Estimates, from a fitted model

Columns: ML-estimated elastic stiffness constant C12 [GPa]; ML-estimated coefficient of linear thermal expansion [10⁻⁶/K]
SnNi3Cs4C3O13 | 39.2 17.6
Ag4C | 81 17.7
Fe0.03Co0.97 | 160 12.3
Mg0.99Mn0.01O2H2 | 42.6 14.4
Mn0.99Fe0.01Ge | 39.9 17.5
As0.55P0.45 | 17.0 11.8
Ni0.9977Au0.0023 | 154 12.9
SiNbF | 89 9.7